a-Ge50S26Te24 by ML-r²SCAN with HSE06's shift (remark: a learned potential made the glass; this method failed a lab check) → predicted band gap energy by the Tauc method 0.54 eV
a-As3Ge18Se67Ti12 by ML-r²SCAN with HSE06's shift (remark: a learned potential made the glass; this method failed a lab check) → predicted band gap energy by the Tauc method 1.62 eV
amorphous Sn54In22Hf13Zn11 oxide by ML-r²SCAN with HSE06's shift (remark: a learned potential made the glass; this method failed a lab check) → predicted band gap energy by the Tauc method 2.57 eV
a-Se0.6As0.3P0.1 by ML-r²SCAN with HSE06's shift (remark: a learned potential made the glass; this method failed a lab check) → predicted band gap energy by the Tauc method 1.55 eV
a-SiBAlOxNy (Si:B:Al = 57:29:14, O:N = 68:32) by ML-r²SCAN with HSE06's shift (remark: a learned potential made the glass; this method failed a lab check) → predicted band gap energy by the Tauc method 5.52 eV
amorphous Ba40Si30N30 oxide by ML-r²SCAN with HSE06's shift (remark: a learned potential made the glass; this method failed a lab check) → predicted band gap energy by the Tauc method 4.61 eV
a-Si0.41Ti0.35Ge0.24O2 by ML-r²SCAN with HSE06's shift (remark: a learned potential made the glass; this method failed a lab check) → predicted band gap energy by the Tauc method 4.71 eV
a-Hf0.53B0.34Zr0.13O1.83 by ML-r²SCAN with HSE06's shift (remark: a learned potential made the glass; this method failed a lab check) → predicted band gap energy by the Tauc method 5.55 eV
amorphous Nb51La49 oxide by ML-r²SCAN with HSE06's shift (remark: a learned potential made the glass; this method failed a lab check) → predicted band gap energy by the Tauc method 4.61 eV
a-Ge48Se43Zn9 by ML-r²SCAN with HSE06's shift (remark: a learned potential made the glass; this method failed a lab check) → predicted band gap energy by the Tauc method 0.72 eV
a-Al0.55Si0.36Zr0.09O1.725 by ML-r²SCAN with HSE06's shift (remark: a learned potential made the glass; this method failed a lab check) → predicted band gap energy by the Tauc method 5.74 eV
amorphous Ta21Sb15Se64 by ML-r²SCAN with HSE06's shift (remark: a learned potential made the glass; this method failed a lab check) → predicted band gap energy by the Tauc method 1.63 eV